Rough figures, taken from calculations and perturbed at random.

Next is the hafnium triselenide/In2Se3-oct vdW heterojunction (remark: unreliable, as it has next to no gap), where approximate r²SCAN+rVV10 with HSE06 band edges puts the electron barrier from the lower sheet into the upper at 0.4 eV.
With approximate HSE06+SOC, the electron barrier from the first layer into the second for the In0.0625Ga0.9375Sb/InAs0.875Sb0.125 heterojunction, pseudomorphic on GaSb(001) is about -0.86 eV.
The value we adopt for the approximate HSE06 binding energy (positive if they attract) (between neutral defects) of the (Al_Ga–Al_Ga) defect complex in beta-gallium oxide (C2/m) is about 0.0 eV.
The binding energy (positive if they attract) (O_S(0) + O_S(0) → O_S–O_S(0)) for the (O_S–O_S) defect complex in 2H-molybdenum disulfide (P6_3/mmc), according to approximate r2SCAN, is 0.25 eV.
Q: What is the approximate r²SCAN+rVV10 with HSE06 band edges electron barrier for an Im-3m niobium (110) contact on P6_3mc cadmium selenide (10-10) (remark: this method failed a lab check: a barrier's change between two metals on one substrate)? A: about 0.05 eV.
The entry for As for Si in plane 2 (site 1, with 4 Si as neighbours) at a contact of amorphous Ti0.50Si0.50 on Si, sample 17 records the approximate HSE06+SOC shift of the electron barrier as -0.2 eV.
Checked the approximate PBE0 transition level above valence band (+2/+1) for the (F_i–F_O) defect complex in IGZO (P2/m, an ordered alloy) and got 0.46 eV.
At the approximate HSE06+SOC level, the hole barrier from the first layer into the second for the gallium arsenide/In0.0625Ga0.9375P0.8125Sb0.1875 heterojunction, pseudomorphic on GaAs(001) is about -0.03 eV.
The approximate r2SCAN number for the top of the highest hop in which the guest moves of Zn migration by the vacancy mechanism in Ag (Fm-3m, fcc, on Ag's site, paired with a vacancy of Ag) is 0.16 eV.
The approximate r2SCAN partition energy (inside Ge less inside Si0.25Ge0.75) for the Ge/Si0.25Ge0.75(001) heterojunction with Cu incorporated interstitially at the interface (1.59×10¹⁴ per cm²) (remark: another sort of site lies lower; the alloy is an ordered stand-in) is about 0.1 eV.
